Calculated results with some random noise added

At the approximate HSE06 level, substitutional N on the O site and C substituting for N side by side in Si2N2O in Cmc21 shows a position of the 0/-1 level above the VBM of 1.89 eV.

At the approximate HSE06 level, the F_O-Ga_Hf pair in HfZrO4 in Pc (an ordered alloy) shows a complex binding energy, F_O(+1) + Ga_Hf(-1) → F_O–Ga_Hf(0) of 0.2 eV.

According to approximate HSE06, a complex of Cu substituting for Zn and a V_Zn vacancy in wurtzite ZnO has a fixed-charge binding energy for Cu_Zn(0) + v_Zn(+1) → Cu_Zn–v_Zn(+1) of 0.96 eV.

According to approximate HSE06, the nearest-neighbour pair of F on the O sublattice and substitutional Li on the Zn site in crystalline InGaZnO4, with Ga and Zn ordered in rows has a binding energy for all-neutral constituents of 3 eV.

At the approximate HSE06 level, the Fe_Sc–V_Sc complex with charge -3 in bixbyite Sc2O3 (unpaired electrons: 5) shows a hopping barrier for long-range diffusion (in all three dimensions) of 2.16 eV.

According to approximate HSE06, As on N's site next to C on Ga's site in wurtzite GaN in P63mc (remark: As_N–C_Ga(+1) can rearrange into a lower defect; As_N–C_Ga can rearrange into a lower defect) has a binding energy (positive if they attract) (Fermi level at mid-gap) of 2.01 eV.

At the approximate HSE06 level, the Zn_Al-V_Al pair in corundum (Al2O3) (remark: Zn_Al–v_Al(+2) can rearrange into a lower defect; Zn_Al–v_Al can rearrange into a lower defect; v_Al(+2) can rearrange into a lower defect; the host may rearrange around v_Al(+2); v_Al can rearrange into a lower defect) shows an energy released by the reaction Zn_Al(0) + v_Al(+2) → Zn_Al–v_Al(+2) of -0.04 eV.

At the approximate HSE06 level, a complex of one Pt atom in place of a host Si atom and Bi occupying one Si site at nearest-neighbour separation in diamond cubic Si shows a neutral binding energy of 1.45 eV.

According to approximate HSE06, the P_Si-H_i pair in beta-SiC has a fixed-charge binding energy for P_Si(+1) + H_i(-1) → P_Si–H_i(0) of 0.29 eV.

According to approximate r2SCAN, the Co interstitial, q = 0 in MoS2 (bulk 2H, unpaired electrons: 1) has an activation energy for migration (within the (0 0 1) plane) of 0.95 eV.

According to approximate HSE06, Y on Ge's site next to interstitial H in quartz-type GeO2 (remark: Y_Ge can rearrange into a lower defect) has a binding energy (attraction positive) for Y_Ge(0) + H_i(+1) → Y_Ge–H_i(+1) of 0.9 eV.

According to approximate HSE06, the 1NN complex of an extra Cu atom between lattice sites with Ca on the Hf sublattice in monoclinic HfO2 in P21/c has a complex binding energy, Ca_Hf(-1) + Cu_i(+2) → Ca_Hf–Cu_i(+1) of 1.64 eV.

According to approximate HSE06, the nearest-neighbour pair of a single P atom replacing Si and O at an interstitial site in β-Si3N4 in P63/m (remark: the host may rearrange around O_i(-2)) has a binding energy associated with P_Si(+1) + O_i(-2) → P_Si–O_i(-1) of 1.84 eV.

At the approximate HSE06 level, the N_O-N_O pair in rutile SnO2 shows a binding energy for E_F pinned at mid-gap of 1.14 eV.

According to approximate HSE06, one H atom in an interstitial position in the first coordination shell of Al substituting for Ti in rutile TiO2 (remark: sensitive to the host's soft mode) has a binding energy for E_F pinned at the host's own trapped electron's level of 0.11 eV.

According to approximate HSE06, a Sc atom occupying a Zr site beside a La_Zr substitution in monoclinic ZrO2 (remark: the host may rearrange around La_Zr–Sc_Zr(+1); a lower state of La_Zr–Sc_Zr(+1) may be missing; the host may rearrange around La_Zr–Sc_Zr(0)) has a location of ε(+1/0) above the valence band edge of 0.33 eV.